Rough figures, taken from calculations and perturbed at random

Within approximate HSE06, the N_O substitutional defect and N at a site normally held by O side by side in α-Al2O3 is found to have a thermodynamic -1/-2 level above the valence band of 3.77 eV.

A nearest-neighbor pair of W in place of one Hf atom and a Sc atom occupying a Hf site in HfZrO4 (Pc) (an ordered alloy) was studied in approximate HSE06, where its ε(-1/-2) − E_V equals 4.77 eV.

A F_C substitution paired with an extra, interstitial fluorine atom in 4H-SiC (P63mc) was studied in approximate HSE06, where its position of the +2/+1 level above the VBM equals 2.78 eV.

N on O's site next to interstitial H in α-quartz SiO2 was studied in approximate HSE06, where its +1/0 charge-state transition energy above the VBM equals 1.64 eV.